Calculated results with some random noise added

formula, space group, system, method, remark, result
monoclinic HfO2, -, fluorine atom occupying an oxygen site, approximate HSE06, -, transition level above valence band (0/-1) 5.83 eV
zinc-blende ZnTe, -, vacancy of Te next to interstitial H, approximate HSE06, v_Te–H_i can rearrange into a lower defect; v_Te can rearrange into a lower defect, charge-conserving binding energy for v_Te(0) + H_i(+1) → v_Te–H_i(+1) 2.39 eV
diamond cubic Si, Fd-3m, interstitial C and the Te-on-Si substitution side by side, approximate HSE06, the host may rearrange around Te_Si–C_i(0), neutral-state association energy 1.52 eV
"Hf0.5Zr0.5O2 in hafnia's polar orthorhombic form, with Hf and Zr in alternate (001) planes", -, C_O-La_Hf complex, approximate HSE06, the host may rearrange around C_O–La_Hf(+5); C_O–La_Hf(+5) may not be converged; the host may rearrange around C_O(+4), complex binding energy with E_F at mid-gap 1.17 eV
Si2N2O, Cmc21, vacant silicon site, approximate HSE06, v_Si(-3) may not be converged; v_Si(-4) may not be converged; v_Si can rearrange into a lower defect, position of the -3/-4 level above the VBM 4.21 eV
BN, F-43m, "Ga interstitial carrying total charge +1, zinc-blende", approximate r2SCAN, -, migration enthalpy (in all three dimensions) 5.26 eV
hexagonal La2O3, P-3m1, Sr substituting for La and the F_O substitutional defect on neighbouring sites, approximate HSE06, -, 0/-2 charge-state transition energy above the VBM 5.25 eV
zinc-blende SiGe, -, "interstitial F and the Sn-on-Ge substitution on neighbouring sites, an ordered alloy", approximate HSE06, Sn_Ge(0) can rearrange into a lower defect; F_i(+1) can rearrange into a lower defect; F_i can rearrange into a lower defect, binding energy associated with Sn_Ge(0) + F_i(+1) → Sn_Ge–F_i(+1) 0.58 eV
beta-Si3N4, P63/m, Al_Si-B_Si complex, approximate HSE06, -, charge-conserving binding energy for Al_Si(-1) + B_Si(-1) → Al_Si–B_Si(-2) -0.39 eV
hexagonal GaN, -, complex of a silicon atom occupying a gallium site and a V_Ga vacancy, approximate HSE06, -, transition level above valence band (-1/-2) 1.79 eV
GeO2, P42/mnm, "interstitially diffusing Co in the +3 charge state, rutile", approximate r2SCAN, "At the highest saddle the closed shell isn't the lowest electronic state; If the spin changes on the way, to 4 unpaired electrons, the barrier in r2SCAN in the smaller cell could be as low as 1.75 eV; If the spin changes on the way, to 2 unpaired electrons, the barrier in r2SCAN could be as low as 1.59 eV; If the spin changes on the way, to 2 unpaired electrons, the barrier in HSE06 could be as low as 1.46 eV", hopping barrier for long-range diffusion (along [1 -1 0]) 3.12 eV
2H-WSe2, -, N on Se's site next to interstitial H, approximate HSE06, -, neutral-state association energy 2.93 eV
diamond, -, single Si atom replacing C immediately neighbouring the Ge-on-C substitution, approximate HSE06, -, transition level above valence band (+1/0) 0.44 eV
3C-SiC, -, one B atom in place of a host C atom and a single Si vacancy on neighbouring sites, approximate HSE06, B_C–v_Si(0) can rearrange into a lower defect; B_C–v_Si(-1) can rearrange into a lower defect, depth of the 0/-1 level below the CBM 1.18 eV
θ-Al2O3, -, fluorine atom occupying an oxygen site next to a V_Al vacancy, approximate HSE06, -, binding energy for all-neutral constituents 6.75 eV
hafnon (HfSiO4), -, yttrium in place of one hafnium atom beside phosphorus substituting for silicon, approximate HSE06, -, transition level below conduction band (+1/0) 7.06 eV
zinc-blende CdTe, -, vacancy on the Te sublattice immediately neighbouring H at an interstitial site, approximate HSE06, -, binding energy (positive if they attract) (v_Te(0) + H_i(-1) → v_Te–H_i(-1)) 1.2 eV
zinc-blende GaAs, -, vacancy on the As site beside Cu at a Ga site, approximate HSE06, -, E(+1/-1) − E_VBM 0.81 eV
monoclinic ZrO2, -, La on Zr's site next to Ti on Zr's site, approximate HSE06, the host may rearrange around La_Zr–Ti_Zr(+1); the host may rearrange around La_Zr–Ti_Zr(+2), +2/+1 charge-state transition energy above the VBM 0.07 eV
Y2O3, -, "Cl on interstitial sites carrying total charge +1, bixbyite", approximate r2SCAN, -, migration barrier (in all three dimensions) 1.85 eV
zinc-blende BAs, -, Si_As-H_i pair, approximate HSE06, -, transition level above valence band (0/-2) 1.82 eV
MoS2, -, "Be interstitial in the +2 charge state, bulk 2H", approximate HSE06, -, migration barrier (within the (0 0 1) plane) 1 eV
wurtzite AlN, -, beryllium replacing an aluminum atom next to scandium in place of one aluminum atom, approximate HSE06, -, 0/-1 charge-state transition energy above the VBM 0.44 eV
low quartz (SiO2), -, 1NN complex of O at an interstitial site with the O interstitial, approximate HSE06, O_i–O_i(-3) is lower with its parts further apart; O_i–O_i(-3) may not be converged, transition level for -2/-3 relative to the VBM 7.59 eV
β-Ga2O3, C2/m, S on the O sublattice directly beside N substituting for O, approximate HSE06, N_O–S_O(+5) may not be converged; the host may rearrange around N_O–S_O(+5), ε(+5/+3) above the valence band maximum 1.43 eV
Mo, Im-3m, "migration of interstitial boron, bcc", approximate r2SCAN, -, activation energy for migration (in all three dimensions) 1.23 eV
ZnS, -, "O on the S site paired with a S vacancy, q = 0, zinc-blende", approximate r2SCAN, -, long-range migration barrier (in all three dimensions) 2.78 eV
Au, Fm-3m, "vacancy-mediated Ta_Au (V_Au partner), fcc", approximate r2SCAN, -, migration barrier (in all three dimensions) 1.63 eV